RbZrCuS2O [P-6m2] / ML-r²SCAN+rVV10 / ΔH_f: -1.82 eV/atom
Ca6IrSb2 [P-62m] / ML-r²SCAN+rVV10 / ΔH_f: -0.80 eV/atom
non-crystalline W75Si25 / ML-r²SCAN (remark: a learned potential made the glass; the modulus is about 15% above a fully relaxed glass's) / modulus of elasticity: 234 GPa
HfNi2 [Cmcm] / ML-r²SCAN+rVV10 / shear modulus μ: 52 GPa
RbBSe2 [C2/c], (001) surface / ML-r²SCAN+rVV10 / ionisation energy: 4.70 eV
C14H10Cl2O2 [P-1] / ML-HSE06 / estimated band gap: 3.74 eV
platinum [I41/amd], dilute Sc solute / ML-r²SCAN / enthalpy of solution from the pure element: -4.37 eV
Ti6Mg2Ni [Fm-3m], (211) surface / ML-r²SCAN / E_vac − E_F: 3.72 eV